compound	method	remark	electron barrier height [eV]
monolayer GaSe contacted by TiC (100)	ML-r²SCAN+rVV10 with HSE06 band edges	this method failed a lab check	1.04
monolayer ZrSe2 on Ta2Se	ML-r²SCAN+rVV10 with HSE06 band edges	this method failed a lab check	0.21
monolayer GaS contacted by TaN (110)	ML-r²SCAN+rVV10 with HSE06 band edges	this method failed a lab check	1.17
monolayer Bi2Te3 contacted by Re (10-10)	ML-r²SCAN+rVV10 with HSE06 band edges	this method failed a lab check	-0.54
monolayer PdS2 contacted by Zn (10-10)	ML-r²SCAN+rVV10 with HSE06 band edges	this method failed a lab check	0.53
monolayer HfS2 contacted by TiSe2	ML-r²SCAN+rVV10 with HSE06 band edges	this method failed a lab check	0.58
monolayer Sb2Te3 contacted by Mg (0001)	ML-r²SCAN+rVV10 with HSE06 band edges	this method failed a lab check	-0.42
monolayer GaTe contacted by Rh (110)	ML-r²SCAN+rVV10 with HSE06 band edges	this method failed a lab check	0.86
monolayer PtSe2 on VN(100)	ML-r²SCAN+rVV10 with HSE06 band edges	this method failed a lab check	0.52
monolayer PtS2 contacted by Cu (111)	ML-r²SCAN+rVV10 with HSE06 band edges	this method failed a lab check	1.02
monolayer PdS2 contacted by W (111)	ML-r²SCAN+rVV10 with HSE06 band edges	this method failed a lab check	1.31
monolayer WSe2 contacted by Au (111)	ML-r²SCAN+rVV10 with HSE06 band edges	this method failed a lab check	0.93
monolayer SnSe2 contacted by PtTe2	ML-r²SCAN+rVV10 with HSE06 band edges	this method failed a lab check	0.15
monolayer SnSe contacted by Pd (110)	ML-r²SCAN+rVV10 with HSE06 band edges	this method failed a lab check	0.75
monolayer ZrNCl contacted by Td-WTe2	ML-r²SCAN+rVV10 with HSE06 band edges	this method failed a lab check	0.21
monolayer phosphorene on Sc(0001)	ML-r²SCAN+rVV10 with HSE06 band edges	this method failed a lab check	0.79